amorphous Ti50Ge28Ta18Nb4 oxide by ML-r²SCAN with HSE06's shift (remark: a learned potential made the glass; this method failed a lab check) → predicted Tauc gap 4.3 eV